Rough figures, taken from calculations and perturbed at random

{"compound": "3C-SiC", "system": "interstitial Li atoms carrying total charge +1", "method": "approximate HSE06", "migration enthalpy (in all three dimensions) [eV]": 2.07}